Formula; Symmetry; Method; Hole effective mass m_h* [mₑ]
CuZnSnO₄; Imma, no. 74; ML-DFT-r2SCAN; 4
MgH₂₆C₂₇SeN₄; Pbcm, no. 57; ML-r2SCAN+rVV10; 4